Machine-learning estimates, not calculations

tetragonal YPO4 (100)/tetragonal Cu2CdGeTe4 (110) by ML-r2SCAN+rVV10 → separation work 0.54 J/m2
cubic ErMg (111)/cubic PtAl (111) by ML-r2SCAN+rVV10 → separation work 3.64 J/m2
Pm-3m MgAu(110) on Ccce AuSn4(001) by ML-r2SCAN+rVV10 → separation work 1.2 J/m2
tetragonal PtS (100)/tetragonal YVO4 (100) by ML-r2SCAN+rVV10 → separation work 0.57 J/m2
hexagonal Hf3Al3C5 (0001)/cubic ZnSe (100) by ML-r2SCAN+rVV10 (remark: this method failed a lab check: work of separation) → separation work 1.64 J/m2
cubic Al (100)/tetragonal Mo2N (100) by ML-r2SCAN+rVV10 → separation work 2.95 J/m2
tetragonal Nb3B2 (100)/orthorhombic Ca3SiO (001) by ML-r2SCAN+rVV10 (remark: this method failed a lab check: work of separation) → separation work 1.52 J/m2
P4/nmm LaCuOS(001) on Fm-3m CeO2(111) by ML-r2SCAN+rVV10 → separation work 1.08 J/m2
hexagonal NiAs (10-11)/monoclinic ZrTe3 (001) by ML-r2SCAN+rVV10 → separation work 1.11 J/m2
cubic Ni3Si (100)/rhombohedral PtCoO2 (0001) by ML-r2SCAN+rVV10 → separation work 6.07 J/m2
TaN (10-10) (P-62m)/trigonal Pd3P2S8 (0001) by ML-r2SCAN+rVV10 (remark: this method failed a lab check: work of separation) → separation work 1.74 J/m2
tetragonal MgGeP2 (110)/cubic K2O (110) by ML-r2SCAN+rVV10 → separation work 0.94 J/m2
I4/m Nb5Se4(110) on P4/mmm MnGa(001) by ML-r2SCAN+rVV10 → separation work 2.01 J/m2
cubic Co2FeAl (111)/cubic Pt (100) by ML-r2SCAN+rVV10 → separation work 4.89 J/m2
cubic LuMg (111)/rhombohedral ZnTiO3 (0001) by ML-r2SCAN+rVV10 (remark: this method failed a lab check: work of separation) → separation work 3.71 J/m2
Fm-3m NbN(100) on P4/mmm CuAu(001) by ML-r2SCAN+rVV10 → separation work 2.17 J/m2
Fm-3m ScSb(100) on Pm-3m Ti3AlC(100) by ML-r2SCAN+rVV10 → separation work 3.37 J/m2
P-6m2 ZrTe(11-20) on I-42m Ag2ZnSnS4(001) by ML-r2SCAN+rVV10 (remark: this method failed a lab check: work of separation) → separation work 1.34 J/m2
cubic Bi2Ru2O7 (100)/cubic ZnS (110) by ML-r2SCAN+rVV10 (remark: this method failed a lab check: work of separation) → separation work 0.85 J/m2
Pbcn Mo2C(010) on Cmcm DyCl3(010) by ML-r2SCAN+rVV10 (remark: this method failed a lab check: work of separation) → separation work 1 J/m2
cubic NiAl (110)/cubic FeCo (110) by ML-r2SCAN+rVV10 → separation work 4.3 J/m2
orthorhombic NiSb2 (010)/tetragonal TiAl3 (001) by ML-r2SCAN+rVV10 → separation work 2.33 J/m2
tetragonal NbRu (110)/tetragonal TiAl3 (101) by ML-r2SCAN+rVV10 → separation work 4.13 J/m2
tetragonal Ca4As2O (001)/cubic MnS (100) by ML-r2SCAN+rVV10 → separation work 0.73 J/m2